ML-r²SCAN+U shifted to the HSE06 gap gives Cs$_{3}$Fe$_{2}$F$_{7}$ (space group I4/mmm) an optical anisotropy Δn (589 nm) of 0.0029.